- beta-SrAl2O4 in P6_3, no. 173, (0001) slab, from the bulk band edges: ML-r2SCAN electron affinity (EA) 1.38 eV
- Ca2MgRh2 in Immm, no. 71, (001) slab: ML-r2SCAN direction-averaged surface stress (tensile positive) 1.36 N/m
- La2MgAu3Sn4 in P-4m2: ML-r2SCAN elastic stiffness constant C13 65 GPa
- SeSrCu2As2 in I4/mmm, no. 139: ML-r2SCAN interband ε2 at 0.75 eV 16.6
- Na3(SeO3)(OH) in P2_1/m, no. 11: ML-r2SCAN+rVV10 phonon free energy at 50 K 83.7 meV per atom
- ScIrCl6 in R-3: ML-r2SCAN+U effective hole mass along the crystallographic c axis 3.1 m0
- SnP2OsCl2O12F4 in P-3, no. 147: ML-r2SCAN+rVV10 phonon free energy at 100 K 81.0 meV per atom
- C2H6O6Ca in P2_12_12_1, no. 19: ML-r2SCAN+rVV10 shifted to the HSE06 gap birefringence value (Δn) at λ = 589 nm 0.059